# Estimates from a network trained on simulations (not calculations)

* Zr$_{2}$Zn$_{3}$Ni in R$\bar{3}$m: ML-r²SCAN C44 69.6 GPa
* MgAl$_{5}$Cu$_{8}$Si$_{3}$Pd$_{4}$ in P4/mmm: ML-r²SCAN C44 75.8 GPa
* Ta$_{3}$Ir$_{4}$Si$_{4}$ in Immm: ML-r²SCAN C44 108.5 GPa
* Pt$_{2}$InMg$_{2}$ in P6$_{3}$/mmc: ML-r²SCAN C44 34.5 GPa
* Pd$_{5}$Sn in Cmmm: ML-r²SCAN C44 72.6 GPa
* C$_{10}$H$_{6}$CuN$_{4}$ZnS$_{4}$ in P4$_{2}$/mmc: ML-r2SCAN+rVV10 C44 5.7 GPa
* BaPdAgSi$_{2}$ in I$\bar{4}$m2: ML-r²SCAN C44 50.0 GPa
* VNi$_{6}$Pt$_{2}$ in Fmmm: ML-r²SCAN C44 134.0 GPa
* TiRu$_{6}$Ga$_{5}$ in Cmmm: ML-r²SCAN C44 117.8 GPa
* Pd$_{6}$GeSb in P4/mmm: ML-r²SCAN C44 56.8 GPa
* Hf5GaGe2 in I4/mcm: ML-r²SCAN C44 81.9 GPa
* Zr10Ga3Cu3 in Cc: ML-r²SCAN C44 46.9 GPa
* LaCaAg$_{2}$In$_{2}$ in P$\bar{3}$m1: ML-r²SCAN C44 24.7 GPa
* Ag$_{2}$MgGeSe$_{4}$ in I$\bar{4}$2m: ML-r2SCAN+rVV10 C44 16.3 GPa
* La$_{6}$NiIn in I4/mmm: ML-r²SCAN C44 18.9 GPa
* Er$_{3}$Zn$_{4}$In$_{2}$Ga$_{4}$Fe$_{8}$ in Fm$\bar{3}$m: ML-r²SCAN C44 57.8 GPa
* Ac$_{4}$C$_{2}$N$_{5}$ in C2/m: ML-r²SCAN C44 53.7 GPa
* Ge$_{2}$O$_{2}$F$_{3}$ in C2/c: ML-r²SCAN C44 36.2 GPa
* V30Cu2Sb5Ir3 in Pmn21: ML-r²SCAN C44 79.0 GPa
* CuMgMo$_{2}$N$_{3}$ in P3m1: ML-r²SCAN C44 78.8 GPa
* CdClF in P4/nmm: ML-r²SCAN C44 19.6 GPa
* LaYPd$_{4}$Ga$_{2}$ in Pm: ML-r²SCAN C44 30.7 GPa
* La$_{3}$Ni$_{2}$IrAu$_{6}$ in Cmcm: ML-r²SCAN C44 32.0 GPa
* PdMn$_{2}$S$_{6}$ in C2: ML-r2SCAN+rVV10 C44 18.6 GPa
* Zn$_{4}$Si$_{2}$GeAs$_{2}$Se$_{12}$ in C2/c: ML-r²SCAN C44 16.6 GPa
* dysprosium vanadate (DyVO$_{4}$) in I4$_{1}$/amd: ML-r²SCAN C44 53.2 GPa
* Mg$_{4}$AgPt$_{5}$ in P4/mmm: ML-r²SCAN C44 77.3 GPa
* Ti$_{4}$Pd$_{3}$Sc in Pmm2: ML-r²SCAN C44 43.5 GPa
* RuGe3 in Cmcm: ML-r²SCAN C44 68.9 GPa
* ZnMnSnS4 in Imma: ML-r²SCAN C44 47.2 GPa
* CuGa$_{3}$O$_{8}$ in C2/m: ML-r2SCAN+U C44 64.2 GPa
* La2Al2SnP3Ir2 in Pmc21: ML-r²SCAN C44 55.7 GPa